- film of tetragonal HfO2(100) on rhombohedral BiAlO3(11-20): ML-r²SCAN+rVV10 (remark: this method failed a lab check) work of separation per unit area 2.35 J/m^2